Properties predicted by machine learning for real and hypothetical materials (not calculations).

Crystal & Space group & System & Functional & Remark & Result \\
\hline
Pt$_{5}$ZrGe & P4/mmm, no. 123 & diffusion of interstitial platinum, path: the easiest & ML-r²SCAN on a learned potential's paths & - & migration barrier E$_{m}$ 1.2 eV \\
HfAl$_{2}$Ga$_{3}$La$_{3}$O$_{14}$ & P321, no. 150 & for T = 300 K & ML-DFT-r2SCAN & - & isotopically pure lattice thermal conductivity 1.4 W/m·K \\
PtSn on top of Ga$_{2}$AsP(001) & - & - & ML-DFT-r2SCAN & - & interface energy 0.9 J m-2 \\
crystalline ZrAlN$_{2}$ electrode on HfO$_{2}$ & - & - & ML-DFT-r2SCAN & a learned potential made the glass & unrelaxed work of adhesion 3.0 J m-2 \\
KRb2Am3O9 & Pm-3m & - & ML-PBEsol+U & - & static dielectric constant 23 \\
Al$_{4}$In$_{2}$Sr$_{6}$O$_{15}$ & C2, no. 5 & - & ML-DFT-r2SCAN & without LO-TO splitting & maximum zone-center phonon frequency (no LO-TO splitting) 880 cm-1 \\
YSe on top of 6H-SiC(0001) & - & - & ML-DFT-r2SCAN & - & interface energy 1.6 J m-2 \\
rhombohedral CaSnO$_{3}$(01$\bar{1}$2) on cubic IrSb$_{3}$(110) & - & - & ML-r²SCAN+rVV10 with HSE06 band edges & - & valence band step from the substrate to the film -3.6 eV \\